Estimated by a model fitted to DFT

According to ML-estimated r2SCAN+rVV10, a cubic Cs2SnCl6(111)/trigonal BaMg2Bi2(0001) stack has a W_sep of 0.47 J m-2. At the ML-estimated r2SCAN+rVV10 level, Fm-3m ScB12(110) on Imm2 Cu2GeTe3(010) shows a W_sep of 1.76 J m-2. At the ML-estimated r2SCAN+rVV10 level, a cubic VH2(111)/cubic TbHg(100) stack shows a W_sep of 2.5 J m-2. According to ML-estimated r2SCAN+rVV10, Nb(110) on C(001) (diamond structure) (remark: this method failed its lab check) has a W_sep of 4.27 J m-2. At the ML-estimated r2SCAN+rVV10 level, an orthorhombic Sr3Sn2O7(100)/tetragonal ZnAl2Se4(100) stack shows a W_sep of 0.34 J m-2. At the ML-estimated r2SCAN+rVV10 level, a hexagonal Hf5Ge3(0001)/cubic Cu(110) stack shows a W_sep of 3.71 J m-2. According to ML-estimated r2SCAN+rVV10, an orthorhombic CuTe(001)/monoclinic Al2Ge2O7(11-1) stack (remark: this method failed a lab check: work of separation) has a W_sep of 0.37 J m-2. According to ML-estimated r2SCAN+rVV10, a cubic ScNi2(111)/hexagonal MgMoN2(0001) stack (remark: this method failed a lab check: work of separation) has a W_sep of 4.12 J m-2. According to ML-estimated r2SCAN+rVV10, Cu(111) deposited on ζ-Fe2N-structured W2C(111) (remark: this method has passed no lab check, and failed one on pairs that react) has a W_sep of 3.15 J m-2. According to ML-estimated r2SCAN+rVV10, a tetragonal RuO2(101)/hexagonal Tl(10-10) stack has a W_sep of 1.09 J m-2. According to ML-estimated r2SCAN+rVV10, a cubic ZrOS(100)/cubic SrO(100) stack has a W_sep of 1.52 J m-2. At the ML-estimated r2SCAN+rVV10 level, a tetragonal Sn(100)/cubic Si(100) stack (remark: this method failed a lab check: work of separation) shows a W_sep of 1.55 J m-2. At the ML-estimated r2SCAN+rVV10 level, a hexagonal CoSn(10-10)/monoclinic Pd7Se2(001) stack shows a W_sep of 3.06 J m-2. According to ML-estimated r2SCAN+rVV10, I-42d MgGeAs2(001) on F-43m LiAlSi(100) has a W_sep of 2.83 J m-2. According to ML-estimated r2SCAN+rVV10, Pm-3m ThTe(110) on P42/mnm SnO2(110) (remark: this method failed a lab check: work of separation) has a W_sep of 2.59 J m-2. At the ML-estimated r2SCAN+rVV10 level, RuAl(110) deposited on rock salt-structured VN(001) (remark: this method has passed no lab check, and failed one on pairs that react) shows a W_sep of 2.52 J m-2. At the ML-estimated r2SCAN+rVV10 level, a tetragonal V3B2(110)/hexagonal Ta3AlC2(0001) stack shows a W_sep of 6 J m-2. At the ML-estimated r2SCAN+rVV10 level, Cmcm Fe3Al2Si4(010) on I4/mmm Bi2O2Te(103) (remark: this method failed a lab check: work of separation) shows a W_sep of 1.85 J m-2. According to ML-estimated r2SCAN+rVV10, a tetragonal NbAs(103)/cubic Co2FeSi(110) stack has a W_sep of 2.84 J m-2. According to ML-estimated r2SCAN+rVV10, a tetragonal Hf2Si(101)/tetragonal MoSi2(001) stack has a W_sep of 3.74 J m-2. According to ML-estimated r2SCAN+rVV10, Im-3m Li(100) on I4/m Hf5Te4(110) has a W_sep of 0.93 J m-2. At the ML-estimated r2SCAN+rVV10 level, Fm-3m Fe3Si(111) on Fm-3m Rh(111) shows a W_sep of 4.67 J m-2. At the ML-estimated r2SCAN+rVV10 level, a rhombohedral Ga2O3(10-11)/tetragonal MnF2(100) stack shows a W_sep of 0.99 J m-2. At the ML-estimated r2SCAN+rVV10 level, I-43d Y2C3(100) on I4/mmm Ba2ZrO4(001) (remark: this method failed a lab check: work of separation) shows a W_sep of 1.01 J m-2.